Moreover, NdSbCO has an ML-estimated Debye temperature of 263 K.